Output of a DFT surrogate:

| Crystal | Space group | Method | Mean ε2 over 800–2500 nm (interband only, no Drude term) |
|---|---|---|---|
| Ca₃Au₄Rh₂ | C2/m | ML-DFT-r2SCAN | 30.3 |
| CaY4SnS6 | Immm | ML-DFT-r2SCAN | 9.2 |
| Ca18Co6Ni2Pt | P-31m | ML-r²SCAN+rVV10 | 29.5 |
| GaAl₁₂ | C2/m | ML-DFT-r2SCAN | 94.0 |
| AlGe | Pnma | ML-DFT-r2SCAN | 11.2 |
| Ca₆TaZn₈IrAu | Pnma | ML-DFT-r2SCAN | 41.7 |
| In₄Sn₆Pd₈Rh₃ | P3m1 | ML-DFT-r2SCAN | 34.1 |
| U4Mg3Rh | P4/mmm | ML-DFT-r2SCAN | 52.9 |
| Mo₅FeCu₄ | P4/mmm | ML-DFT-r2SCAN | 58.3 |
| CaIr2Ga3 | Cmcm | ML-DFT-r2SCAN | 36.8 |
| Ni₅GeTe₃ | Pmma | ML-r²SCAN+rVV10 | 37.8 |
| MgPtZn₂ | Cmcm | ML-DFT-r2SCAN | 41.9 |
| Eu₄Hf₁₃N₂₁ | C2/m | ML-DFT-r2SCAN | 3.6 |
| NiTi₄Sn₅ | P4/mmm | ML-DFT-r2SCAN | 35.2 |
| CaPt₄Ga₂ | I4/mmm | ML-DFT-r2SCAN | 29.1 |
| YSbPdZn | P4mm | ML-DFT-r2SCAN | 24.4 |